Surrogate-model predictions

compound	symmetry	system	method	result
4H-SiC	-	Al-for-Si substitution complexed with an interstitial N atom	ML-HSE06 hybrid DFT	binding energy E_b (energy cost of separating the pair) for E_F at the VBM 1.42 eV
C	Fd-3m	Cu substitutional complexed with an interstitial Na atom	ML-HSE06 hybrid DFT	binding energy E_b (energy cost of separating the pair) for (Cu_{C}–Na_{i})⁻ formed from Cu_{C}²⁻ + Na_{i}⁺ 3.72 eV